crystal & space group & case & theory & result \\
\hline
CuPtWNi & #99 & - & ML-DFT-r2SCAN & electron spin polarisation at ε$_{F}$ -4 % \\
Mn$_{5}$S$_{2}$Si$_{3}$ & #47 & - & ML-DFT-r2SCAN & saturation magnetisation μ_0M_s 0.004 T \\
BaAs$_{2}$ & #58 & T/K = 300 & ML-DFT-r2SCAN & percentage contribution of four-phonon processes to the scattering of heat-carrying phonons 10.1 \\
Cs$_{3}$BSb$_{2}$ & #15 & T/K = 300 & ML-r2SCAN+rVV10 & median heat-carrier speed 1.211 km/s \\